Surrogate-model predictions

compound, theory, work of separation W_sep [J m-2]
F-43m BeSe(100) deposited on R-3m BaGeF6(01-12), surrogate r²SCAN+rVV10, 0.79